Machine-learning estimates, not calculations

crystal, functional, remark, result
tetragonal Ca4As2O(101)/cubic BP(110), estimated r2SCAN+rVV10, -, ideal work of separation (W_sep) 0.99 J m-2
Al3Sc(111) on HfC(110) (rock salt structure), estimated r2SCAN+rVV10, "this method has passed no lab check, and failed one on pairs that react", separation work 4 J m-2
P21/c Pt5Se4(001) on P63/mcm Zr5Si3(10-10), estimated r2SCAN+rVV10, -, ideal work of separation (W_sep) 3.27 J m-2
MoB(112) covered by Ni(001), estimated r2SCAN+rVV10, "this method has passed no lab check, and failed one on pairs that react", separation work 4.69 J m-2
cubic ScSb(100)/trigonal Pr2O2Se(01-11), estimated r2SCAN+rVV10, this method failed a lab check: work of separation, ideal work of separation (W_sep) 0.97 J m-2
orthorhombic Nb5B6(010)/cubic ZnSe2(100), estimated r2SCAN+rVV10, this method failed a lab check: work of separation, ideal work of separation (W_sep) 3.5 J m-2
tetragonal FePt(100)/tetragonal CaMoO4(101), estimated r2SCAN+rVV10, this method failed a lab check: work of separation, ideal work of separation (W_sep) 0.93 J m-2
hcp Os(0001)/rhombohedral TlBiS2(0001), estimated r2SCAN+rVV10, this method failed a lab check: work of separation, ideal work of separation (W_sep) 0.93 J m-2
1T-PdTe2(0001)/AlB2-type YSi2(10-10), estimated r2SCAN+rVV10, -, ideal work of separation (W_sep) 0.73 J m-2
tetragonal XeIF7(001)/tetragonal SrMoO4(001), estimated r2SCAN+rVV10, -, ideal work of separation (W_sep) 0.22 J m-2
P6322 Ni3N(10-11) on I4122 CdAs2(110), estimated r2SCAN+rVV10, this method failed a lab check: work of separation, ideal work of separation (W_sep) 2.75 J m-2
monoclinic SrNb2O6(011)/tetragonal PbTiO3(100), estimated r2SCAN+rVV10, -, ideal work of separation (W_sep) 1.27 J m-2
cubic LaRu2(110)/hexagonal Hf5Ge3(10-10), estimated r2SCAN+rVV10, -, ideal work of separation (W_sep) 4.94 J m-2
bcc Cr(110)/orthorhombic CaBr2(010), estimated r2SCAN+rVV10, this method failed a lab check: work of separation, ideal work of separation (W_sep) 0.74 J m-2
tetragonal zirconia-structured ZrO2(101) covered by Ce(111), estimated r2SCAN+rVV10, this method failed a lab check: a work of adhesion's change between two substrates, separation work 1.72 J m-2
Fm-3m NbN(100) on I4/m Zr5Te4(100), estimated r2SCAN+rVV10, -, ideal work of separation (W_sep) 0.69 J m-2
monoclinic MoO2(10-1)/cubic LaPt2(111), estimated r2SCAN+rVV10, -, ideal work of separation (W_sep) 3.05 J m-2
trigonal La2O2S(01-11)/cubic BaO(100), estimated r2SCAN+rVV10, -, ideal work of separation (W_sep) 0.77 J m-2
hexagonal WN(0001)/hexagonal Ti(10-11), estimated r2SCAN+rVV10, -, ideal work of separation (W_sep) 7.13 J m-2
P42/mnm CrO2(100) on Fm-3m ScN(100), estimated r2SCAN+rVV10, this method failed a lab check: work of separation, ideal work of separation (W_sep) 2.07 J m-2
cubic YPd3(111)/orthorhombic OsP2(010), estimated r2SCAN+rVV10, this method failed a lab check: work of separation, ideal work of separation (W_sep) 3.17 J m-2
hexagonal AuSn(10-11)/SiC(100) (F-43m), estimated r2SCAN+rVV10, this method failed a lab check: work of separation, ideal work of separation (W_sep) 3.35 J m-2
4H-structured SiC(11−20) covered by NiAl(110), estimated r2SCAN+rVV10, this method failed its lab check, separation work 2.38 J m-2
tetragonal PdHg(101)/TaN(10-10) (P-62m), estimated r2SCAN+rVV10, -, ideal work of separation (W_sep) 2.92 J m-2
fcc Ni(110)/rhombohedral KErS2(10-14), estimated r2SCAN+rVV10, this method failed a lab check: work of separation, ideal work of separation (W_sep) 1.46 J m-2
P4/mbm V3B2(201) on P-6m2 NbN(10-10), estimated r2SCAN+rVV10, -, ideal work of separation (W_sep) 3.81 J m-2
fcc Pt(110)/cubic BaSnO3(100), estimated r2SCAN+rVV10, this method failed a lab check: work of separation, ideal work of separation (W_sep) 2.01 J m-2
B2 HoRh(110)/hexagonal LaCu2(10-11), estimated r2SCAN+rVV10, -, ideal work of separation (W_sep) 2.41 J m-2
R-3m MgAl2Se4(0001) on Ibam SiSe2(100), estimated r2SCAN+rVV10, -, ideal work of separation (W_sep) 0.15 J m-2
cubic LaMg2(100)/cubic ScSe(100), estimated r2SCAN+rVV10, -, ideal work of separation (W_sep) 0.99 J m-2
cubic YSe(100)/tetragonal MoSi2(001), estimated r2SCAN+rVV10, -, ideal work of separation (W_sep) 1.88 J m-2
tetragonal ZrAl3(001)/cubic KMgF3(110), estimated r2SCAN+rVV10, this method failed a lab check: work of separation, ideal work of separation (W_sep) 0.75 J m-2